Ni(111)/ZrO2-terminated cubic perovskite-structured BaZrO3(001) interface | ML-r2SCAN+rVV10 with HSE06 band edges | electron barrier 1.85 eV
Cr(110)/scheelite-structured BaWO4(001) interface | ML-r2SCAN+rVV10 with HSE06 band edges | electron barrier 1.50 eV
In(101)/scheelite-structured LiYF4(101) interface | ML-r2SCAN+rVV10 with HSE06 band edges | electron barrier 3.64 eV
Ir(001)/fluorite-structured PbF2(110) interface | ML-r2SCAN+rVV10 with HSE06 band edges | electron barrier 2.92 eV
Re(0001)/scheelite-structured SrMoO4(001) interface | ML-r2SCAN+rVV10 with HSE06 band edges | electron barrier 0.97 eV
K(110) on ZnTiO3(0001) (ilmenite structure) | ML-r2SCAN+rVV10 with HSE06 band edges | electron barrier 0.74 eV
Be(0001)/monoclinic tungsten trioxide-structured WO3(001) interface | ML-r2SCAN+rVV10 with HSE06 band edges | electron barrier 0.11 eV
Cu(001)/orthorhombic perovskite-structured LaGaO3(010) interface | ML-r2SCAN+rVV10 with HSE06 band edges | electron barrier 2.84 eV
Cd(0001)/GeO2(100) (rutile type) interface | ML-r2SCAN+rVV10 with HSE06 band edges | electron barrier -0.32 eV
Nb(110)/berlinite-structured GaPO4(01−12) interface | ML-r2SCAN+rVV10 with HSE06 band edges | electron barrier 2.28 eV
Al3Sc(111)/orthorhombic perovskite-structured LaScO3(001) interface | ML-r2SCAN+rVV10 with HSE06 band edges | electron barrier 1.80 eV
V(110)/wurtzite-structured BeO(10−10) interface | ML-r2SCAN+rVV10 with HSE06 band edges | electron barrier 4.79 eV